Task: estimate the ML-r2SCAN result for trigonal Ba₃(VO₄)₂ [P-3m1].
Answer: high-frequency dielectric constant ε_∞ 3.58